Surrogate-model predictions

estimated r2SCAN+rVV10 run on olivine-type Ca₂GeO₄ (100)/hexagonal ZnO (101̄0) stack finished: ideal work of separation = 1.82 J/m²
estimated r2SCAN+rVV10 run on fcc Al (111)/rhombohedral RbHoO₂ (101̄1) stack (remark: this method failed a lab check: work of separation) finished: ideal work of separation = 0.54 J/m²
estimated r2SCAN+rVV10 run on body-centered tetragonal In (110)/tetragonal BaHI (001) stack (remark: this method failed a lab check: work of separation) finished: ideal work of separation = 0.26 J/m²
estimated r2SCAN+rVV10 run on tetragonal ZrAl₃ (001)/stannite Cu₂CdSnTe₄ (001) stack (remark: this method failed a lab check: work of separation) finished: ideal work of separation = 1.31 J/m²
estimated r2SCAN+rVV10 run on cubic ScPt₃ (111)/hexagonal TaS₂ (0001) stack finished: ideal work of separation = 2.15 J/m²
estimated r2SCAN+rVV10 run on tetragonal Mo₅Ge₃ (100)/tetragonal Nb₄N₅ (100) stack finished: ideal work of separation = 2.02 J/m²
estimated r2SCAN+rVV10 run on anti-ThCr2Si2-type Gd₂BiO₂ (101)/cubic AlAs (110) stack (remark: this method failed a lab check: work of separation) finished: ideal work of separation = 0.95 J/m²
estimated r2SCAN+rVV10 run on P63/mmc Mo2GaC(0001) on Pbca PdS2(001) (remark: this method failed a lab check: work of separation) finished: ideal work of separation = 2.46 J/m²
estimated r2SCAN+rVV10 run on Fd-3m LuIr2(100) on P3121 GeO2(10-11) (remark: this method failed a lab check: work of separation) finished: ideal work of separation = 2.86 J/m²
estimated r2SCAN+rVV10 run on Fd-3m Fe3O4(100) on Fm-3m HoAs(100) finished: ideal work of separation = 1.98 J/m²
estimated r2SCAN+rVV10 run on Im-3m Li(110) on Cmcm ZrSi(111) finished: ideal work of separation = 1.58 J/m²
estimated r2SCAN+rVV10 run on defect chalcopyrite ZnAl₂Se₄ (100)/hexagonal ZnO (112̄0) stack finished: ideal work of separation = 0.45 J/m²
estimated r2SCAN+rVV10 run on Pm-3m PrMg(100) on P63/mcm Hf5Al3N(10-10) finished: ideal work of separation = 2.32 J/m²
estimated r2SCAN+rVV10 run on cubic ScB₁₂ (111)/fluorite-type PrH₂ (111) stack finished: ideal work of separation = 3.11 J/m²
estimated r2SCAN+rVV10 run on cubic Fe (110)/cubic BaZrO₃ (100) stack (remark: this method failed a lab check: work of separation) finished: ideal work of separation = 1.07 J/m²
estimated r2SCAN+rVV10 run on fcc Au (100)/tetragonal CoPt (001) stack finished: ideal work of separation = 3.52 J/m²